Estimates, from a fitted model

For each compound: ML-estimated formation enthalpy [eV/atom]; ML-estimated volume per atom [Å³/atom]; ML-estimated shear modulus [GPa]; ML-estimated bulk modulus [GPa]; ML-estimated linear coefficient of thermal expansion [10⁻⁶/K]
Co1.5Rh1.5O4 = -1.16, 10.4, 62, 200, 8.7
Rb5Al3F14 = -3.58, 16.4, 16.7, 29, 26.8
La2Cl3 = -2.23, 29, 15.7, 37, 20.4
Be0.47Mg0.53O = -3.12, 8.4, 124, 170, 8.9
PtBr2 = -0.32, 27, 8.7, 19, 24.2
Nb5.6Ni7.4 = -0.24, 13.7, 76, 210, 9.5
Fe3O2 = -1.07, 10.6, 51, 140, 14.3
CdFeO2 = -1.40, 11.9, 49.2, 140, 11.0
Li3TlF6 = -2.67, 11.1, 26.2, 50, 28.3
Cu3Bi = 0.06, 15.8, 31.2, 90, 18.9
RbK2NO3 = -1.19, 20, 9.1, 23, 31.8
NiH8SO8 = -1.21, 8.6, 19.5, 37, 22.6
Dy3OPSe2 = -2.46, 23, 42.0, 77, 9.5
Ca5NbN5 = -1.21, 16.2, 49.9, 100, 11.5
MgSn2Cu = -0.14, 21, 26.3, 61, 18.6
SrTi2 (P63/mmc) = 0.10, 26, 18.0, 41, 13.4
Sc2NiO4 = -3.12, 11.3, 69, 180, 8.2
Co0.34Cu0.66Pt3 = -0.08, 14.2, 80, 250, 11.3
CrSi0.9Ge0.1Te3 = -0.31, 27, 19.4, 36, 12.1
Os2Sm = -0.21, 18.3, 62, 200, 7.8
NaPd2 = -0.19, 17.4, 38.0, 100, 16.5
Hg0.75Cd0.25S1.33 = -0.29, 24, 15.3, 42, 11.7
Cs2Br4O11 (P21/c) = -0.45, 19.1, 8.2, 15, 49.3
BaAlSiO4F = -3.56, 12.7, 57, 100, 10.9
SrAu3 = -0.50, 22, 25.9, 78, 17.0
Mn2Al = -0.20, 12.4, 100, 150, 13.6
MoF4 = -2.50, 12.9, 23.7, 29, 18.4
LiGaH4 = -0.14, 12.0, 7.5, 10, 32.0
SrRbF3 = -3.67, 20, 21.8, 43, 22.0
Sc0.8Mn0.2N0.91 = -1.84, 11.3, 123, 190, 8.7
Ba4SiO2 = -1.77, 29, 19.7, 42, 14.5
Lu4Ti3Sn7O26 = -2.73, 11.8, 87, 180, 6.6